Approximate values: calculated results with some random noise added.

Going by approximate r²SCAN+rVV10, the work of separation for a MgCu2-type NdPt2(110)/trigonal Ag2F(10-10) junction should be 2.88 J/m².
Here the transition level above valence band (0/-2) for N incorporated on the O sublattice adjacent to Si incorporated on the Sc sublattice (NO–SiSc) in cubic scandium oxide is given by approximate HSE06 as 5.21 eV.
Next is Sb incorporated on the Sn sublattice adjacent to Zn incorporated on the Sn sublattice (SbSn–ZnSn) in tetragonal rutile tin dioxide, where approximate PBE0 puts the binding energy (positive if they attract) (Sb_Sn(+1) + Zn_Sn(-2) → Sb_Sn–Zn_Sn(-1)) at 1.1 eV.
We report the approximate r²SCAN partition energy (inside In0.5Al0.5As less inside InP) for C in place of As or P at the interface of In0.5Al0.5As on InP(001) (1.43×10¹⁴ per cm²) as about -0.41 eV.
